Estimates, from a fitted model

For each compound: ML-estimated bulk modulus [GPa]; ML-estimated formation enthalpy [eV atom⁻¹]
LuF₂: 88 -3.6
MnAgBr₃O₉: 27.1 -0.28
GaIr₆C₄Si: 259 -0.06
Fe₁.₈₈Tm₀.₁₂Te₃: 52 -0.24
OIr: 285 -0.42
CuTeS3: 33.9 -0.12
La₀.₉₈Sm₀.₀₂: 27.4 -0.02
Co₁.₀₂Ta₃S₁.₈Se₄.₂ (P6₃22): 89 -0.9
Ti₀.₄Ta₀.₆H₁.₅: 161 -0.33
Rb₂Re₃Se₆: 27.0 -0.67
Gd₄Mg₃C₁₄O₁₂F₁₀: 49.3 -2.1
Eu₂Te₂O₇: 81 -2.3
Mn₆.₅₈Au₀.₄₂C₃ (Pnma): 170 -0.10
Ti₀.₈₄₂₈Tm₀.₀₁₇₂Al₀.₁V₀.₀₄: 105 -0.11
Cu₅W₂: 197 0.17
Al₂Zn₀.₅₇Cu₀.₄₃O₄: 198 -2.9
BaHfZrO₅: 136 -3.7
Rb3Sr2Br7: 17.0 -2.3
Mg₀.₉₉₇Rh₁.₉₉₈Cr₀.₀₀₂Zn₀.₀₀₃O₄: 190 -1.6
YbCd₂Bi₂ (P-3m1): 43.4 -0.39
Si₈BIr₄: 213 -0.47
LaInAu0.95Ag0.05: 77 -0.75
Y₇B₃: 61 -0.33
NaGaSi3O8: 59 -2.9
Al₁₂SiGe₄C₁₂: 159 -0.16
Ga₈Se₁.₂Te₁₃.₈: 31.0 -0.44
CeYO₃: 141 -3.9
Ni0.2Ru0.8Fe: 205 0.02
Ir₀.₉₄W₀.₀₆O₂ (I4₁/amd): 296 -0.9
iodine(III) oxide (R-3c): 30.5 -0.35
Zn₀.₇Be₀.₃Te: 54 -0.55
Nb₀.₉₂₁₅Sb₀.₀₄₈₅Hg₂: 112 0.02